Output of a DFT surrogate (not simulated directly)

Compound & Symmetry & Theory & Predicted E_onset − Eg [eV] \\
\hline
PbGeTeO6 & P312 & ML-r²SCAN shifted to the HSE06 gap & 0.453 \\
copper pyrovanadate & C2/m, no. 12 & ML-r²SCAN+U shifted to the HSE06 gap & 0.127 \\
Na₂TiV₂O₆ & C2/m, no. 12 & ML-r²SCAN+U shifted to the HSE06 gap & 0.149 \\
Y₂PdF₈ & P2₁/m, no. 11 & ML-r²SCAN+rVV10 shifted to the HSE06 gap & 0.080 \\
C₁₂H₁₈Cl₂N₂PdO & P-1, no. 2 & ML-r²SCAN+rVV10 shifted to the HSE06 gap & 0.165 \\
Ir2S3 & Pbcn & ML-r²SCAN shifted to the HSE06 gap & 0.285 \\
Ru(NH₃)₄(HSO₃)₂ & P2₁/c, no. 14 & ML-r²SCAN+rVV10 shifted to the HSE06 gap & 0.221 \\
CsGdMnSe₃ & Cmcm, no. 63 & ML-r²SCAN+rVV10 shifted to the HSE06 gap & 0.140 \\
RaV₄O₈ & C2/m, no. 12 & ML-r²SCAN shifted to the HSE06 gap & 0.092 \\
Rb₃PuF₇ & Cm, no. 8 & ML-r²SCAN+U shifted to the HSE06 gap & 2.039 \\
C₂₂H₄F₁₀N₄O₂ & P-1, no. 2 & ML-r²SCAN+rVV10 shifted to the HSE06 gap & 0.090 \\
Zn₂NCl & Pna2₁, no. 33 & ML-r²SCAN shifted to the HSE06 gap & 0.233 \\
Ag₂BiGaSe₄ & Pmn2₁, no. 31 & ML-r²SCAN shifted to the HSE06 gap with spin–orbit coupling & 0.244 \\
InZrSe3 & P-3m1 & ML-r²SCAN+rVV10 shifted to the HSE06 gap & 0.614 \\
CaBi2P2F4 & I4/mmm & ML-r²SCAN shifted to the HSE06 gap & 0.636 \\
Ra₂ScInSe₅ & Cmc2₁, no. 36 & ML-r²SCAN+rVV10 shifted to the HSE06 gap & 0.131 \\